Machine-learning estimates, not calculations

At the ML-estimated HSE06 level, Se on S's site next to Si on S's site in 2H-WS2 (P63/mmc) shows a binding energy (positive if they attract) (Se_S(0) + Si_S(-2) → Se_S–Si_S(-2)) of -0.02 eV.
At the ML-HSE06 level, the Ca-Fe pair (Ca_Y–Fe_i) in cubic Y2O3 shows a binding energy (positive if they attract) (between neutral defects) of 3.72 eV.
According to ML-estimated HSE06, the Na-N pair (Na_Al–N_i) in wurtzite AlN has a binding energy (positive if they attract) (Fermi level at mid-gap) of 1.39 eV.
At the ML-HSE06 level, the Mg-S pair (Mg_Mo–S_Mo) in 2H-MoS2 shows a binding energy (positive if they attract) (Mg_Mo(-2) + S_Mo(-1) → Mg_Mo–S_Mo(-3)) of 0.42 eV.
At the estimated HSE06 level, the W-vacancy pair (W_Hf–V_Hf) in HfO2 (Pca2_1, No. 29) shows a binding energy (positive if they attract) (W_Hf(+2) + v_Hf(-2) → W_Hf–v_Hf(0)) of 1.17 eV.
According to ML-predicted HSE06, B on Zr's site next to C on O's site in monoclinic ZrO2 (P21/c) has a binding energy (positive if they attract) (B_Zr(-1) + C_O(-2) → B_Zr–C_O(-3)) of 0.53 eV.
According to ML-predicted HSE06, the Sn-Zn pair (Sn_Al–Zn_Al) in alpha-Al2O3 (R-3c, No. 167) has a binding energy (positive if they attract) (Sn_Al(+1) + Zn_Al(-1) → Sn_Al–Zn_Al(0)) of 0.63 eV.
According to ML-estimated HSE06, the vacancy-F pair (V_Mg–F_i) in rock-salt MgO has a binding energy (positive if they attract) (v_Mg(0) + F_i(+1) → v_Mg–F_i(+1)) of 2.69 eV.
At the surrogate HSE06 level, the C-Li pair (C_N–Li_Si) in β-Si3N4 shows a binding energy (positive if they attract) (between neutral defects) of 2.91 eV.
At the ML-estimated HSE06 level, B on Si's site next to Bi on Si's site in 4H-SiC (P63mc) shows a binding energy (positive if they attract) (B_Si(-1) + Bi_Si(-1) → B_Si–Bi_Si(-2)) of 0 eV.
At the ML-HSE06 level, Hf on Si's site next to Se on O's site in α-quartz SiO2 (P3221) shows a binding energy (positive if they attract) (Hf_Si(0) + Se_O(0) → Hf_Si–Se_O(0)) of 0.08 eV.
At the estimated HSE06 level, the Ga-Ta pair (Ga_O–Ta_Ge) in quartz-type GeO2 shows a binding energy (positive if they attract) (Ga_O(+3) + Ta_Ge(+1) → Ga_O–Ta_Ge(+4)) of -1.03 eV.
According to ML-predicted HSE06, As on Si's site next to interstitial Co in diamond cubic Si (Fd-3m) has a binding energy (positive if they attract) (As_Si(+1) + Co_i(+1) → As_Si–Co_i(+2)) of -0.51 eV.
According to ML-estimated HSE06, the Cd-Cr pair (Cd_Zn–Cr_i) in B4 ZnO has a binding energy (positive if they attract) (Cd_Zn(0) + Cr_i(+1) → Cd_Zn–Cr_i(+1)) of 0.28 eV.
According to estimated HSE06, the Zr-Zr pair (Zr_B–Zr_B) in h-BN has a binding energy (positive if they attract) (Zr_B(-1) + Zr_B(0) → Zr_B–Zr_B(-1)) of 1.58 eV.
According to ML-predicted HSE06, the Br-Ca pair (Br_O–Ca_Ti) in tetragonal TiSrO3 has a binding energy (positive if they attract) (Br_O(+1) + Ca_Ti(0) → Br_O–Ca_Ti(+1)) of 0.33 eV.
At the ML-HSE06 level, the Mo-Cr pair (Mo_In–Cr_i) in bixbyite In2O3 shows a binding energy (positive if they attract) (Fermi level at the host's own trapped hole's level) of -2.72 eV.
At the ML-predicted HSE06 level, the K-O pair (K_i–O_i) in cubic BAs (F-43m, No. 216) shows a binding energy (positive if they attract) (between neutral defects) of 0.43 eV.
At the ML-HSE06 level, the In-W pair (In_Hf–W_Zr) in ordered Hf0.5Zr0.5O2 (Pc, No. 7) (modeled as an ordered alloy) shows a binding energy (positive if they attract) (In_Hf(-1) + W_Zr(+1) → In_Hf–W_Zr(0)) of 0.31 eV.
At the ML-estimated HSE06 level, the vacancy-Mn pair (V_Ga–Mn_i) in beta-Ga2O3 (C2/m, No. 12) shows a binding energy (positive if they attract) (v_Ga(0) + Mn_i(+2) → v_Ga–Mn_i(+2)) of 4.06 eV.
At the ML-predicted HSE06 level, B on Hf's site next to Ni on Si's site in HfSiO4 (I41/amd) shows a binding energy (positive if they attract) (B_Hf(-2) + Ni_Si(-2) → B_Hf–Ni_Si(-4)) of -0.22 eV.
At the ML-predicted HSE06 level, Cd on Ca's site next to interstitial H in CaF2 (Fm-3m) shows a binding energy (positive if they attract) (Fermi level at mid-gap) of 0.37 eV.
According to surrogate HSE06, the Cu-P pair (Cu_Si–P_Si) in sinoite (Si2N2O) has a binding energy (positive if they attract) (Cu_Si(-2) + P_Si(+1) → Cu_Si–P_Si(-1)) of 1.87 eV.
At the ML-estimated HSE06 level, the Ga-S pair (Ga_Ti–S_O) in rutile TiO2 shows a binding energy (positive if they attract) (Ga_Ti(-1) + S_O(+2) → Ga_Ti–S_O(+1)) of 0.51 eV.